Task: estimate the ML-r²SCAN+rVV10 result for a-Sn0.51Si0.49Ox (remark: a learned potential made the glass).
Answer: E-modulus 80 GPa

Q: What does ML-r²SCAN+rVV10 give for AlKSiS4 [I-4, No. 82] (remark: without LO-TO splitting)?
A: The highest-frequency Γ mode without LO–TO splitting is 567 cm⁻¹.

Task: estimate the ML-r²SCAN with HSE06 band edges result for OsB2 on 6H-SiC(0001) (remark: this method failed a lab check).
Answer: Schottky barrier Φn 1.38 eV

Task: estimate the ML-r²SCAN with HSE06's shift result for a-Se0.55Si0.24Cs0.21 (remark: a learned potential made the glass; this method failed a lab check).
Answer: estimated E_Tauc 2.83 eV

Task: estimate the ML-r2SCAN result for NbFrF6 [R-3, No. 148].
Answer: total (electronic + ionic) dielectric constant 6.10

Q: What does ML-RPBE give for the (20-3) facet of PdMnTe3 [Pm, No. 6]?
A: The ΔE_Cl (RPBE) is 0.08 eV.

Q: What does ML-r²SCAN+rVV10 with HSE06 band edges give for a Fm-3m potassium chloride (100)/P3121 aluminum phosphate (0001) stack?
A: The valence-band offset (KCl minus AlPO4) is 0.87 eV.

Q: What does ML-r2SCAN give for BaCs2GeSe4 [I-4, No. 82]?
A: The r2SCAN electronic dielectric constant is 4.35.

Task: estimate the ML-r²SCAN+rVV10 result for Te<sub>59</sub>Se<sub>18</sub>Ge<sub>17</sub>Si<sub>6</sub> glass (remark: a learned potential made the glass).
Answer: energy of formation from the elements -0.02 eV atom⁻¹

Task: estimate the ML-r²SCAN+rVV10 with HSE06 band edges result for lithium substituting for cadmium in ordered Hg0.25Cd0.75Se [Pmn21, No. 31] (defect formation energy minimized over growth conditions) (remark: further charges may be stable).
Answer: formation energy with the Fermi level at midgap 0.38 eV

Task: estimate the ML-HSE06 result for Ti4Po2Ge3S6O30 [P21/c, No. 14].
Answer: ε_inf 3.69

Q: What does ML-BEEF-vdW, on RPBE's structures give for the (10-17) surface of UTaC2 [R-3m]?
A: The E_ads(Cl) from BEEF-vdW is -2.32 eV.

Task: estimate the ML-r²SCAN+rVV10 result for La<sub>2</sub>O<sub>3</sub>-HfO<sub>2</sub>-SiO<sub>2</sub> glass (molar ratio 31.6:51.3:17.1) (remark: a learned potential made the glass).
Answer: E-modulus 97 GPa

Task: estimate the ML-r²SCAN+rVV10 result for Ca(111) on HfC(110) (rock salt structure) (remark: this method failed a lab check).
Answer: W_sep 3.08 J/m^2

Task: estimate the ML model of a learned potential result for a-Si0.4Ta0.38La0.15Al0.07O2.08.
Answer: dens. 4.93 g cm⁻³

Task: estimate the ML-r²SCAN with hybrid band edges result for the amorphous Nb0.8Ti0.2O2.4–InGaSb2 interface (remark: a learned potential made the glass; this method failed a lab check).
Answer: electron tunneling barrier 1.40 eV